Machine-learning estimates, not calculations

We ran ML-HSE on a defect pair of an interstitial N atom and substitutional Br on the O site in low quartz (SiO2) and found that its association energy (positive if bound) for Br_O[1-] + N_i[1-] ⇌ (Br_O-N_i)[2-] is -0.4 eV.
When a defect pair of an interstitial Cu atom and substitutional Li on the Hf site in monoclinic HfO2 is calculated with ML-predicted HSE (remark: shallow levels aren't counted), the ε(1-/2-) − Ev is 3.4 eV.
We ran ML-HSE on a defect pair of an interstitial Ni atom and substitutional Be on the In site in CuAu-type In0.5Ga0.5As (chemically ordered alloy) (remark: shallow levels aren't counted) and found that its donor ionization energy (1+/0) is 0.3 eV.
We ran ML-predicted HSE on a defect pair of substitutional Se on the As site and substitutional F on the As site in zinc-blende GaAs and found that its association energy (positive if bound) for F_As[0] + Se_As[1+] ⇌ (F_As-Se_As)[1+] is 0.48 eV.
We ran surrogate HSE on a defect pair of an interstitial H atom and substitutional Fe on the Al site in wurtzite AlN (P63mc) and found that its association energy (positive if bound) for EF = Ev + Eg/2 is 1.08 eV.
We ran estimated HSE on diffusion of interstitial Mn in rhombohedral LiTaO3 (charge state 0) and found that its migration barrier is 0.94 eV.
We ran ML-HSE on W on Sn's site next to a vacancy of Sn in α-SnO (P4/nmm) and found that its association energy (positive if bound) for W_Sn[2+] + V_Sn[2-] ⇌ (W_Sn-V_Sn)[0] is 1.24 eV.
We ran ML-HSE on a defect pair of substitutional Te on the O site and substitutional La on the Sc site in cubic Sc2O3 and found that its association energy (positive if bound) for La_Sc[0] + Te_O[0] ⇌ (La_Sc-Te_O)[0] is 0.4 eV.